Values estimated by a neural network for real and hypothetical materials (not calculations).

Compound & Symmetry & System & Theory & Remark & Formation energy with Fermi level in mid gap [eV] \\
\hline
In₂TeS₂ & I4₁md, #109 & V_Te defect, optimal growth conditions for forming the defect & ML-r2SCAN+rVV10 with HSE06 band edges & further charges may be stable & 1.65 \\